ML estimates for known or invented materials (not simulated directly)

Formula & Symmetry & System & Functional & Result \\
\hline
Ag$_3$Cu$_2$Sn (110) surface & Fddd & - & an ML model of the study of adsorption in HSE06 (starting from r²SCAN's structures) & adsorption energy of H by HSE06 -0.06 eV \\
Sm$_3$BeAlO$_7$ (10$\bar{1}$0) surface & P6$_3$ & - & an ML model of the study of adsorption in HSE06 (starting from r²SCAN's structures) & adsorption energy of OH by HSE06 0.67 eV \\
IrAsP & P21 & (101) surface & an ML model of the study of adsorption in HSE06 (starting from r²SCAN+rVV10's structures) & adsorption energy of O by HSE06 0.62 eV \\
LiMoN$_2$ (0001) surface & P6$_3$/mmc & - & ML-r2SCAN & adsorption energy of O by r2SCAN 0.73 eV \\